Surrogate-model predictions

InGaZnO4 [P2/m], Si_O-V_In complex, an ordered alloy
functional: ML-predicted HSE06
remark: shallow levels aren't counted
+1/-1 level, VBM-referenced: 2.35 eV

diamond cubic Si [Fd-3m], Pt at a Si site paired with interstitial Cr
functional: estimated HSE06
charge-conserving binding energy for Pt_Si(-1) + Cr_i(+1) → Pt_Si–Cr_i(0): 1.33 eV